ML-r2SCAN predicts that a rhombohedral Sr2YPt9(11-20) slab in R-3m, No. 166 has a work function of 4.10 eV.
ML-HSE06 predicts that monoclinic ZnH2P2O7 in C2/c, No. 15 has a predicted band gap of 7.25 eV.
ML-r2SCAN+rVV10 predicts that the Pt3Si(10-1) [C2/m]/Si2N2O(100) [Cmc2_1] interface (remark: this method failed a lab check) has a work of separation of 2.71 J/m².
ML-r2SCAN+U and HSE06 gives cubic Co3O3(PO4) in Fd-3m, No. 227 a static dielectric constant of 9.7.